| Compound | Symmetry | Functional | Result |
|---|---|---|---|
| TiFe2Pt8 | C2/m | ML-r2SCAN | reflectance (550 nm) 64.0 % |
| La4Ni3Zn | P4/mmm | ML-r2SCAN | unscreened plasma energy of free electrons 4.47 eV |
| MoO2Cl2 | C2/m | ML-r2SCAN | Young's modulus 27.7 GPa |
| Cs2NaF4 | Cmce | ML-r2SCAN | hole density of states mass 11.6 m_e |
| RhAl6Si2 | P-62m | ML-r2SCAN | interband ε2 (0.75 eV) 27.3 |
| LiScAs2O7 | P2_1 | ML-r2SCAN shifted to the HSE06 gap | onset of direct absorption at 10 per μm 6.75 eV |
| SrMnTeO6 | P-31c | ML-r2SCAN | transverse sound speed 3.31 km/s |
| BiAl(BN3)2 | C2 | ML-r2SCAN | mean phonon frequency 615 cm-1 |